Q: What does ML-r2SCAN+rVV10 with HSE06 band edges give for the $\mathrm{As_{S}}$ defect in Mg$_5$Se$_3$S$_2$ [R$\bar{3}$m] (remark: further charges may be stable)?
A: The (0/-) CTL above the VBM is 0.87 eV.

Q: What does ML-DFT-HSE06 give for the $\mathrm{Cu_{Hf}}$ defect in Hf$_2$TiS$_6$ [C2/m] (remark: further charges may be stable)?
A: The (0/-) CTL above the VBM is 0.27 eV.

Task: estimate the ML-r2SCAN+rVV10 with HSE06 band edges result for the $\mathrm{V_{S}}$ defect in Mg$_2$Sc$_2$GeS$_6$ [Cmmm] (remark: further charges may be stable).
Answer: (0/-) CTL above the VBM 1.87 eV

Q: What does ML-r2SCAN+rVV10 with HSE06 band edges give for the $\mathrm{Sb_{S}}$ defect in copper tungsten sulfide (Cu$_2$WS$_4$) [I$\bar{4}$2m] (remark: further charges may be stable)?
A: The (0/-) CTL above the VBM is 1.38 eV.

Task: estimate the ML-DFT-HSE06 result for the $\mathrm{H_{i}}$ defect in BaCu$_2$O$_2$ [I4$_1$/amd] (remark: further charges may be stable).
Answer: (0/-) CTL above the VBM 2.02 eV

Q: What does ML-DFT-HSE06 give for the $\mathrm{Mn_{Sn}}$ defect in CdSnSbP [Cc] (remark: further charges may be stable)?
A: The (0/-) CTL above the VBM is 0.07 eV.

Q: What does ML-r2SCAN with HSE06 band edges give for the $\mathrm{C_{P}}$ defect in gallium(III) phosphide (GaP) [F$\bar{4}$3m] (remark: further charges may be stable)?
A: The (0/-) CTL above the VBM is 0.04 eV.

Q: What does ML-DFT-HSE06 give for the $\mathrm{Sc_{Ga}}$ defect in Ga$_3$AlN$_4$ [Pm] (remark: further charges may be stable)?
A: The (0/-) CTL above the VBM is 4.33 eV.

Task: estimate the ML-r2SCAN with HSE06 band edges result for the $\mathrm{Tb_{Gd}}$ defect in GdZnPO [R$\bar{3}$m] (remark: further charges may be stable; 4f levels left out).
Answer: (0/-) CTL above the VBM 1.91 eV

Task: estimate the ML-r2SCAN+rVV10 with HSE06 band edges result for the $\mathrm{As_{Te}}$ defect in technetium ditelluride (TcTe$_2$) [R3m] (remark: further charges may be stable).
Answer: (0/-) CTL above the VBM 0.02 eV

Q: What does ML-DD-RSH-CAM give for the $\mathrm{V_{Hg}}$ defect in Li$_4$HgCdSn$_2$S$_8$ [Pm] (remark: further charges may be stable)?
A: The (0/-) CTL above the VBM is 1.73 eV.

Q: What does ML-DFT-HSE06 give for the $\mathrm{Co_{Zr}}$ defect in zirconium(IV) nitride (Zr$_3$N$_4$) [I$\bar{4}$3d] (remark: further charges may be stable)?
A: The (0/-) CTL above the VBM is 0.04 eV.

Task: estimate the ML-r2SCAN with HSE06 band edges result for O vacancy in SbVO2(SeO3)2 [P21/c] (remark: further charges may be stable).
Answer: (0/-) CTL above the VBM 2.51 eV

Q: What does ML-r2SCAN with HSE06 band edges give for the $\mathrm{C_{Se}}$ defect in TlPt$_2$Se$_3$ [P$\bar{3}$m1] (remark: further charges may be stable)?
A: The (0/-) CTL above the VBM is 0.77 eV.

Q: What does ML-DFT-HSE06 give for the $\mathrm{V_{N}}$ defect in LaMg$_2$PN$_4$ [Pmn2$_1$] (remark: further charges may be stable)?
A: The (0/-) CTL above the VBM is 2.98 eV.

Q: What does ML-DFT-HSE06 give for the $\mathrm{Sn_{As}}$ defect in Ti$_2$Ir$_2$BiAs [Pm] (remark: further charges may be stable)?
A: The (0/-) CTL above the VBM is 0.01 eV.

Task: estimate the ML-r2SCAN+rVV10 with HSE06 band edges result for the $\mathrm{As_{Te}}$ defect in Si$_3$Te$_6$Mo$_2$S$_4$ [Im$\bar{3}$m] (remark: further charges may be stable).
Answer: (0/-) CTL above the VBM 0.43 eV

Q: What does ML-r2SCAN with HSE06 band edges give for the $\mathrm{Mg_{Ga}}$ defect in Ga$_7$AlAs$_8$ [F$\bar{4}$3m] (remark: further charges may be stable)?
A: The (0/-) CTL above the VBM is 0.02 eV.

Q: What does ML-DFT-HSE06 give for the $\mathrm{F_{i}}$ defect in RaZnF$_4$ [I4$_1$/a] (remark: further charges may be stable)?
A: The (0/-) CTL above the VBM is 1.51 eV.

Task: estimate the ML-DFT-HSE06 result for the $\mathrm{C_{N}}$ defect in Sr$_2$TaN$_3$ [C2/c] (remark: further charges may be stable).
Answer: (0/-) CTL above the VBM 1.23 eV

Q: What does ML-DD-RSH-CAM give for Co on Ga's site in Ag2InGaS4 [I-4] (remark: further charges may be stable)?
A: The (0/-) CTL above the VBM is 0.55 eV.

Q: What does ML-r2SCAN with HSE06 band edges give for the $\mathrm{Si_{Rb}}$ defect in RbSiTe$_2$ [Fmm2] (remark: further charges may be stable)?
A: The (0/-) CTL above the VBM is 1.31 eV.

Q: What does ML-DFT-HSE06 give for the $\mathrm{Ge_{As}}$ defect in K$_3$AlAs$_2$ [P$\bar{1}$] (remark: further charges may be stable)?
A: The (0/-) CTL above the VBM is 0.71 eV.

Q: What does ML-DFT-HSE06 give for H vacancy in NaI·2H2O [P21/c] (remark: further charges may be stable)?
A: The (0/-) CTL above the VBM is 1.62 eV.

Q: What does ML-DFT-HSE06 give for the $\mathrm{Li_{Mg}}$ defect in Mg$_2$CaZn$_2$Te$_5$ [I$\bar{4}$m2] (remark: further charges may be stable)?
A: The (0/-) CTL above the VBM is 0.29 eV.

Q: What does ML-r2SCAN+rVV10 with HSE06 band edges give for the $\mathrm{Si_{As}}$ defect in Ca$_2$MgAs$_2$ [Cmc2$_1$] (remark: further charges may be stable)?
A: The (0/-) CTL above the VBM is 0.60 eV.

Q: What does ML-r2SCAN with HSE06 band edges give for the $\mathrm{Nb_{Si}}$ defect in silicon nitride (Si$_3$N$_4$) [P31c] (remark: further charges may be stable)?
A: The (0/-) CTL above the VBM is 4.44 eV.

Task: estimate the ML-DFT-HSE06 result for the $\mathrm{O_{F}}$ defect in BaMgBiF [P4/nmm] (remark: further charges may be stable).
Answer: (0/-) CTL above the VBM 0.01 eV

Task: estimate the ML-DD-RSH-CAM result for the $\mathrm{Li_{Ca}}$ defect in Ca$_3$Al$_2$As$_4$ [C2/c] (remark: further charges may be stable).
Answer: (0/-) CTL above the VBM 0.00 eV

Q: What does ML-DFT-HSE06 give for the $\mathrm{O_{S}}$ defect in germanium(IV) sulfide (GeS$_2$) [I$\bar{4}$2d] (remark: further charges may be stable)?
A: The (0/-) CTL above the VBM is 3.15 eV.

Q: What does ML-r2SCAN+rVV10 with HSE06 band edges give for the $\mathrm{V_{Hg}}$ defect in Cu$_2$HgHfTe$_3$Se [Cm] (remark: further charges may be stable)?
A: The (0/-) CTL above the VBM is 0.02 eV.

Task: estimate the ML-DFT-HSE06 result for the $\mathrm{Fe_{Cd}}$ defect in HgCdTe$_2$ [P$\bar{4}$m2] (remark: further charges may be stable).
Answer: (0/-) CTL above the VBM 1.06 eV